Surrogate-model predictions

compound & symmetry & system & theory & remark & result \\
\hline
quartz (SiO2) & P3221 & 1NN complex of Sn at a site normally held by Si with the Be_i defect & ML-predicted HSE06 & - & pair binding energy (Sn_Si(-1) + Be_i(0) → Sn_Si–Be_i(-1)) 1.17 eV \\
HfO2 & Pca21 & first-neighbour pair formed by the Li_i defect and the Li_i defect & ML-predicted HSE06 & - & neutral-state association energy 0.74 eV \\
beta-Ga2O3 & C2/m & complex of Mo in place of one Ga atom and an Y atom occupying a Ga site & estimated HSE06 & - & charge-conserving binding energy for Mo_Ga(0) + Y_Ga(0) → Mo_Ga–Y_Ga(0) 0.07 eV \\
alpha-Al2O3 & R-3c & substitutional P on the O sublattice beside F on the O site & estimated HSE06 & - & binding energy (positive if they attract) (F_O(+1) + P_O(+4) → F_O–P_O(+5)) -0.97 eV \\
monoclinic ZrO2 & P21/c & Ca_Zr-Fe_i complex & ML-predicted HSE06 & - & pair binding energy at total charge +3 0.46 eV \\
In0.5Ga0.5As, with In and Ga in alternate (001) planes (the real alloy is mostly random) & - & first-neighbour pair formed by the Ca-on-Ga substitution and C on the As sublattice & ML-predicted HSE06 & - & binding energy (positive if they attract) (between neutral defects) 0.21 eV \\
β-Si3N4 & - & nearest-neighbour configuration of one C atom in place of a host Si atom and one Be atom in place of a host Si atom & surrogate HSE06 & shallow levels aren't counted & +1/0 charge-state transition energy above the VBM 0.35 eV \\
wurtzite GaN & - & nearest-neighbour pair of B on the Ga sublattice and La on the Ga sublattice & surrogate HSE06 & - & binding energy for B_Ga(0) + La_Ga(0) → B_Ga–La_Ga(0) 0.57 eV \\